Surrogate-model predictions

We ran ML-HSE06 on a C atom at an interstitial site beside As replacing a N atom in w-AlN and found that its complex binding energy, As_N(0) + C_i(+1) → As_N–C_i(+1) is 0.9 eV.
When Sc on Al's site next to a vacancy of Al in θ-Al2O3 is calculated with ML-estimated HSE06, the binding energy for all-neutral constituents is 0.08 eV.
We ran surrogate HSE06 on Pd on Si's site next to interstitial F in 4H-SiC and found that its binding energy (Fermi level at the valence band's top) is 0.63 eV.
When substitutional C on the O sublattice paired with a C interstitial in wurtzite BeO is calculated with ML-HSE06, the binding energy (positive if they attract) (C_O(-1) + C_i(+1) → C_O–C_i(0)) is 5.51 eV.
We ran ML-HSE06 on W substituting for Ga paired with La substituting for Ga at nearest-neighbour distance in β-Ga2O3 and found that its stabilization energy of the pair in La_Ga(0) + W_Ga(+3) → La_Ga–W_Ga(+3) is 0.13 eV.
We ran ML-estimated HSE06 on a nearest-neighbor pair of Mg at a Si site and substitutional B on the Si sublattice in zircon-type HfSiO4 and found that its Fermi-level-dependent binding energy at the valence band's top is 0.74 eV.
We ran ML-estimated HSE06 on substitutional Ca on the Sc site and interstitial Na on neighbouring sites in cubic Sc2O3 and found that its binding energy (positive if they attract) (between neutral defects) is 5.29 eV.
We ran ML-predicted HSE06 on an interstitial Li atom next to As at a site normally held by C in cubic diamond (C) and found that its binding energy when E_F lies at mid-gap is -0.92 eV.
We ran surrogate HSE06 on Sr on Zn's site next to interstitial C in wurtzite ZnO and found that its binding energy with the Fermi level at the valence band's top is 0.17 eV.
When a nearest-neighbor pair of an extra, interstitial N atom and a Li_i interstitial in silicon is calculated with estimated HSE06, the binding energy when E_F lies at the valence band's top is 0.19 eV.
When cadmium in place of one magnesium atom paired with an oxygen vacancy in MgO [Fm-3m] is calculated with ML-estimated HSE06, the binding energy for E_F pinned at the conduction band's bottom is 1.33 eV.
We ran surrogate HSE06 on a Fe_i interstitial beside substitutional I on the Se sublattice in bulk 2H-WSe2 and found that its binding energy (positive if they attract) (I_Se(+1) + Fe_i(0) → I_Se–Fe_i(+1)) is -0.04 eV.
When substitutional carbon on the oxygen sublattice beside a beryllium atom occupying a silicon site in sinoite (Si2N2O) is calculated with ML-estimated HSE06, the complex binding energy, Be_Si(-1) + C_O(0) → Be_Si–C_O(-1) is 1.56 eV.
We ran estimated HSE06 on one Mg atom in place of a host Si atom in the first coordination shell of one H atom in an interstitial position in SiGe, ordered as zinc blende (the real alloy is random) and found that its binding energy (positive if they attract) (Fermi level at the valence band's top) is 0.89 eV.
We ran estimated HSE06 on Ta on Hf's site next to interstitial Mn in o-HfO2 [Pca21] and found that its pair binding energy (Ta_Hf(+1) + Mn_i(+2) → Ta_Hf–Mn_i(+3)) is -0.13 eV.
When a nearest-neighbor pair of S on the As site and P in place of one Ga atom in zinc-blende GaAs [F-43m] is calculated with surrogate HSE06, the complex binding energy, P_Ga(0) + S_As(+1) → P_Ga–S_As(+1) is 0.84 eV.